Task: estimate the ML-r2SCAN meta-GGA result for Co4Cu4MnNi6Sc (P63/mmc, #194).
Answer: largest atomic moment 3.54 μB

Q: What does ML-r2SCAN meta-GGA give for IrO7SbSm2 (P2/m, #10) (remark: 4f moments left out)?
A: The largest atomic moment is 0.50 μB.

Task: estimate the ML-r2SCAN+rVV10 result for CFe5N2 (Pbam, #55).
Answer: largest atomic moment 2.57 μB

Q: What does ML-r2SCAN+rVV10 give for FeSiZrSe5 (Pc)?
A: The largest atomic moment is 3.25 μB.

Q: What does ML-r2SCAN+U give for Ag2CuO4 (I41/a, #88)?
A: The largest atomic moment is 0.60 μB.

Task: estimate the ML-r2SCAN meta-GGA result for C42InS8TlV4 (P3, #143).
Answer: largest atomic moment 1.03 μB

Q: What does ML-r2SCAN meta-GGA give for Be6Ir7U4 (Im-3m, #229)?
A: The largest atomic moment is 1.67 μB.

Task: estimate the ML-r2SCAN meta-GGA result for Ti2Ni3Sb (P-3m1).
Answer: largest atomic moment 0.44 μB